compound & space group & method & (ρλ)_max (worst transport axis) [×10⁻¹⁶ Ω m²] \\
\hline
GeRhS4 & C2/m & ML-r2SCAN+rVV10 & 43.4 \\
ScCo7 & R-3m & ML-DFT-r2SCAN & 15.6 \\
Y2Mg2Al7Fe7Au2 & I4/mmm & ML-DFT-r2SCAN & 37.6 \\
La3Y3FeNi8Te21 & Pmmn & ML-DFT-r2SCAN & 188 \\
Ti2SiPtN & P4/mmm & ML-DFT-r2SCAN & 15.4 \\
Pt4B & P4/nmm & ML-DFT-r2SCAN & 11.9 \\
Y4RuN2 & Cmcm & ML-DFT-r2SCAN & 84 \\
NiVTe4 & P2/m & ML-r2SCAN+rVV10 & 61 \\
ordered MgGa1.5Al1.5 & C2/m & ML-DFT-r2SCAN & 9.2 \\
Nd5Sb4Te & I4/m & ML-r2SCAN+rVV10 & 40.4 \\
BaNiAgSn2 & I-4m2 & ML-DFT-r2SCAN & 16.4 \\
Ti10BSb6 & P-31m & ML-DFT-r2SCAN & 37.0 \\
SrMgCu2Si2 & P-3m1 & ML-DFT-r2SCAN & 18.7 \\
Zr6CoZn2 & P-62m & ML-DFT-r2SCAN & 23.7 \\
Y2Pt & P-3m1 & ML-r2SCAN+rVV10 & 21.6 \\
Ba4Zn3 & I4/mmm & ML-DFT-r2SCAN & 34.8 \\